Formula & Method & Remark & Hole barrier from the first layer into the second [eV] \\
\hline
ZnCdSe (Zn content 31.25%)/In$_{0.4375}$Al$_{0.5625}$As$_{0.75}$Sb$_{0.25}$ heterojunction, strained to GaSb (001) & ML-HSE06+SOC & this method failed a lab check & -0.82 \\